* BaSrTi2NiW2O12 in F-43m: ML-r2SCAN+U separation between the lowest conduction band and the next one of the same spin 0.04 eV
* FO$_4$Tb$_3$ in C2/m, No. 12: ML-r2SCAN+rVV10 and r2SCAN electron Fröhlich parameter α$_e$ 3.10